These calculated values have been blurred a little, so none is exact.

For Ga on Zr's site next to N on O's site in monoclinic ZrO2 (P21/c), the approximate r²SCAN minimum energy found with respect to the nearest pair for charge -2 and defect–defect distance 4.27 Å is about -0.06 eV.
This section concerns C on Ga's site next to F on N's site in wurtzite GaN (P63mc), whose minimum energy found with respect to the nearest pair for charge +3 and defect–defect distance 3.23 Å in approximate r²SCAN is 2.01 eV.
Density functional theory with approximate r²SCAN puts the minimum energy found with respect to the nearest pair for charge -2 and defect–defect distance 2.95 Å for Be on C's site next to Sn on C's site in C (Fd-3m) at about -1.71 eV.
Here the minimum energy found with respect to the nearest pair for charge +2 and defect–defect distance 4.36 Å for a defect pair of carbon-site fluorine and carbon-site boron (F_{C}–B_{C}) in 4H-CSi is given by approximate r²SCAN as 0.67 eV.
Method: approximate r²SCAN; property: minimum energy found with respect to the nearest pair for charge -3 and defect–defect distance 4.79 Å; structure: a defect pair of the zirconium vacancy and oxygen-site fluorine (V_{Zr}–F_{O}) in ordered Hf0.5Zr0.5O2 (Pc, an ordered alloy) (remark: F_O–v_Zr can rearrange into a lower defect); value: about 0.84 eV.
Entry for a defect pair of hafnium-site scandium and oxygen-site fluorine (Sc_{Hf}–F_{O}) in HfO2 (Pca21): approximate r²SCAN minimum energy found with respect to the nearest pair for charge 0 and defect–defect distance 4.34 Å = 0.2 eV.
